Approximate values: calculated results with some random noise added.

The approximate HSE data give the binding energy (positive if they attract) (between neutral defects) for Si on C's site next to interstitial O in 4H-SiC (P63mc) as about 0.25 eV.
Checked the approximate HSE binding energy (positive if they attract) (between neutral defects) for a complex of a substitutional gallium impurity and a nickel interstitial (Ga_Si–Ni_i) in Si and got 0.6 eV.
We consider WTeSe on PbFI (remark: this method failed a lab check: barrier for holes), for which the approximate r2SCAN+rVV10 with HSE06 band edges hole barrier from the lower sheet into the upper is -1.9 eV.
For a complex of beryllium replacing aluminum and lithium replacing aluminum (Be_Al–Li_Al) in AlN, approximate r²SCAN gives the binding energy (positive if they attract) (Be_Al(0) + Li_Al(0) → Be_Al–Li_Al(0)) as 0.00 eV.
The predicted metastable transition level below conduction band (+2/+1) for a complex of carbon replacing oxygen and calcium replacing gallium (C_O–Ca_Ga) in beta-Ga2O3 (remark: the host may rearrange around C_O–Ca_Ga(+1)), using approximate HSE, is 2.41 eV.
When single-layer WSi2N4 on a CuZn(110) electrode is treated with approximate r2SCAN+rVV10, the unrelaxed work of separation is 0.13 J/m².
The approximate HSE number for the binding energy (positive if they attract) (Fermi level at mid-gap) of a complex of a substitutional gold impurity and a substitutional sulfur impurity (Au_Si–S_Si) in Si is about 2.0 eV.
According to approximate r2SCAN+rVV10 with HSE06 band edges, the valence offset (film less substrate) for I4/mcm TlInTe2(110) on P-3m1 La2O2S(0001) equals 1.2 eV.
Within the approximate HSE approximation, the segregation energy (from the interior of In0.25Ga0.75N) for Sb_N at the In0.25Ga0.75N/GaN(0001) interface (2.85 x 10^14 cm^-2) takes the value about -0.15 eV.
The short answer is that the approximate HSE06 with spin–orbit coupling electron barrier from the first layer into the second for the interface of Al0.375Ga0.625As0.625P0.375 with In0.375Ga0.625As0.3125P0.6875, pseudomorphic on GaAs(001) is about -0.42 eV.
The approximate r²SCAN segregation energy (from the interior of Si0.25Ge0.75) for As substituting for Ge or Si at the interface of Ge grown on Si0.25Ge0.75(001) (0.79 x 10^14 cm^-2) (remark: the alloy is an ordered stand-in) is 0.08 eV.
The approximate HSE prediction for the partition energy (inside Si0.5Ge0.5 less inside Ge) of Cu as an interstitial at the interface of Si0.5Ge0.5 on Ge(001) (1.55×10¹⁴ per cm²) (remark: another sort of site lies lower; the alloy is an ordered stand-in) is about -0.21 eV.
For reference, the approximate r2SCAN (VASP, relaxed) segregation energy from the bulk for Al for Ge in the film (site 6, with 3 Ti, 1 Ge and 2 Si as neighbours) at a contact of amorphous Ti0.33(Si,Ge)0.67 on Si0.5Ge0.5, sample 3 is -0.58 eV.
